Calculated results with some random noise added

approximate DFT-HSE06 run on HfO2 in Pca21, N on O's site next to a vacancy of O (remark: N_O–v_O(+5) may not be converged; a level of N_O–v_O may be missing) finished: pairing energy ((N(O)–V(O)) (q = +5) formed from N(O) (q = +3) + V(O) (q = +2), positive means attraction) = -0.19 eV
approximate DFT-HSE06 run on α-Al2O3 in No. 167, Ti atom occupying an Al lattice site adjacent to a Si atom occupying an Al lattice site finished: (2+/+) defect level above the top of the valence band = 3.22 eV